Compound & Functional & Interface energy [J/m²] \\
\hline
TiB$_{2}$ on top of Si (111) & ML-r²SCAN & 2.08 \\
WIr3 on N-terminated diamond(110) & ML-r²SCAN & 5.07 \\
LaRh$_{3}$ on top of GaSb (100) & ML-r²SCAN & -0.47 \\
ScGa$_{2}$ on top of BAs (001) & ML-r²SCAN & 0.52 \\
ScB$_{12}$ on top of CdSe (0001) & ML-r²SCAN & 1.28 \\
Er$_{2}$Pt on top of BAs (001) & ML-r²SCAN & -0.38 \\
VPt$_{2}$ on top of SiGe (100) & ML-r²SCAN & -0.18 \\
Zr3Si2 on Ge(001) & ML-r²SCAN & 0.43 \\
Zr$_{3}$Si$_{2}$ on top of ZnO (0001) & ML-r²SCAN & -3.40 \\
NbS on top of ZnTe (110) & ML-r²SCAN & 0.20 \\
YNi$_{3}$ on top of Ge (100) & ML-r²SCAN & -0.33 \\
GdSi on top of AlN (0001) & ML-r²SCAN & 1.73 \\
ZrNi$_{3}$ on top of In$_{2}$AsP (001) & ML-r²SCAN & 0.45 \\
VRh$_{3}$ on top of AlGaAs$_{2}$ (001) & ML-r²SCAN & 0.45 \\
LaRh2 on Cd2SeTe(110) & ML-r²SCAN & -0.30 \\
V3Sn on 6H-SiC(0001) & ML-r²SCAN & 1.63 \\